Machine-learning estimates, not calculations

{"formula": "Pm-3m VIr3(110) on P63/mmc LiO(11-20)", "xc": "surrogate r²SCAN+rVV10", "remark": "this method failed a lab check: work of separation", "work of separation per unit area [J m⁻²]": 4.65}
{"formula": "KSmS2(10-14)/InGaP2(112) [zincblende (110)] interface", "xc": "surrogate r²SCAN+rVV10", "work of separation per unit area [J m⁻²]": 0.57}
{"formula": "HoMg(100)/Dy2O2Te(102) interface", "xc": "surrogate r²SCAN+rVV10", "remark": "this method failed a lab check: work of separation", "work of separation per unit area [J m⁻²]": 1.84}
{"formula": "I41md TaAs(001) on P41212 SiO2(001)", "xc": "surrogate r²SCAN+rVV10", "remark": "this method failed a lab check: work of separation", "work of separation per unit area [J m⁻²]": 1.4}
{"formula": "Lu(0001)/AgAlTe2(110) interface", "xc": "surrogate r²SCAN+rVV10", "remark": "this method failed a lab check: work of separation", "work of separation per unit area [J m⁻²]": 1.96}
{"formula": "MnIr(112)/TaB2(10-11) interface", "xc": "surrogate r²SCAN+rVV10", "work of separation per unit area [J m⁻²]": 3.59}
{"formula": "CoSn2(110)/PrHg(100) interface", "xc": "surrogate r²SCAN+rVV10", "work of separation per unit area [J m⁻²]": 2.82}
{"formula": "KYS2(0001)/CdZnTe2(100) [zincblende (110)] interface", "xc": "surrogate r²SCAN+rVV10", "work of separation per unit area [J m⁻²]": 0.22}